formula & symmetry & method & remark & result \\
\hline
tetragonal LaGaAl₂Ge & I4mm, No. 107 & ML-r2SCAN meta-GGA & - & K0 76 GPa \\
interface of Si with Si₁₋ₓGeₓ (x = 0.84375) on Si(001) & - & ML-HSE06+SOC & this method failed a lab check & Ec(Si₀.₁₅₆₂₅Ge₀.₈₄₃₇₅) - Ec(Si) 0.32 eV \\